K2MgV2O7 in #136, (101) surface
functional: ML-r2SCAN+rVV10
surface energy γ: 0.56 J/m²